ML estimates for known or invented materials

1. gallium nitride (0001)–LaNi₃ interface: ML-r2SCAN interface energy 0.74 J/m²
2. silicon(110)–ScIn₃ interface: ML-r2SCAN interface energy 0.68 J/m²
3. Tl on c-BN(110): ML-r2SCAN interface energy 3.49 J/m²
4. Zr2Cu on 4H-SiC(0001): ML-r2SCAN interface energy 0.84 J/m²
5. cadmium sulfide (0001̄)–iron tetraboride interface: ML-r2SCAN interface energy 1.66 J/m²
6. α-FeSi2 on AlN(0001): ML-r2SCAN interface energy 1.77 J/m²
7. silicon(111)–NbRh₃ interface, with F segregated at the interface: ML-r2SCAN interface energy -1.72 J/m²
8. Ca2N on InGaP2(001): ML-r2SCAN interface energy -0.77 J/m²
9. AlGaN₂(0001̄)–NiZn interface: ML-r2SCAN interface energy 1.85 J/m²
10. AlGaN₂(0001̄)–Ca₅Ag₃ interface: ML-r2SCAN interface energy 0.85 J/m²
11. Nb4N5 on AlSb(001): ML-r2SCAN interface energy 0.96 J/m²
12. boron arsenide (110)–Er₃Si₅ interface: ML-r2SCAN interface energy 0.16 J/m²
13. Y5Sn3 on ZnO(000-1): ML-r2SCAN interface energy -4.37 J/m²
14. gallium arsenide (001)–Y₅Si₃ interface: ML-r2SCAN interface energy -1.09 J/m²
15. diamond(001)–copper disulfide interface: ML-r2SCAN interface energy 3.63 J/m²
16. zinc sulfide (001)–vanadium diboride interface: ML-r2SCAN interface energy 1.44 J/m²